We used a machine-learned model to estimate what the named method would give for every value below; these are not calculations or measurements. Some random noise has been added.

Note on Hf_i–Na_i in corundum (Al2O3): association energy for neutral pair from neutral constituents (positive if bound) with ML-HSE is -0.1 eV.
At the ML-HSE level, the binding energy (positive if they attract) (between neutral defects) for interstitial Au next to interstitial C in diamond-cubic Ge (Fd-3m) is 1.4 eV.
ML-r²SCAN interface segregation energy (lowest-energy interface site minus semiconductor bulk site) for Se on the Si sublattice located at the Si(111)/Y3Ge5 boundary (remark: an idealized interface): -1.4 eV.
Note on Ga(010) deposited over B at an areal density of 6.7 nm^-2 on Ta-ended tungsten carbide-structured TaN(10-11) (remark: not checked against measurements): relaxed separation work with ML-r²SCAN is about 2.64 J/m^2.
